Values estimated by a neural network for known or invented materials (not simulated directly):

Calculations on V2Cr6In2Ir3Rh3 in P4_2/mmc, no. 131 with ML-HSE yield a predicted band gap of 0.00 eV.

Calculations on RbVH2Br8 in P-3 with ML-HSE yield a predicted band gap of 1.19 eV.

With an ML model of an optimally tuned hybrid, we obtain for SnCN2 in Cm, no. 8 a predicted band gap of 2.22 eV.

Calculations on K7RbCl8O32 in P1, no. 1 with ML-HSE yield a predicted band gap of 7.11 eV.

Calculations on La3LuZr4Se7S7 in C2/c with ML-HSE yield a predicted band gap of 2.00 eV.

With ML-HSE, we obtain for SrCaGe4 in F-43m a predicted band gap of 0.04 eV.

Calculations on SrSO4 in I4_1/amd, no. 141 with ML-HSE yield a predicted band gap of 7.87 eV.

Calculations on Sr3Ca3Mg3ZnSb3As5 in Cmc2_1, no. 36 with ML-HSE yield a predicted band gap of 0.47 eV.

With ML-HSE, we obtain for LiGeSeS in P1 a predicted band gap of 2.37 eV.

With ML-HSE, we obtain for Sc3Zn3Cr8Co2Se24 in R3m a predicted band gap of 0.00 eV.

Calculations on In4Ga8Bi9As2P in P-43m, no. 215 with ML-HSE yield a predicted band gap of 0.00 eV.

With ML-HSE, we obtain for Cs5Nb4In5Se4S4Cl18 in P2, no. 3 a predicted band gap of 1.77 eV.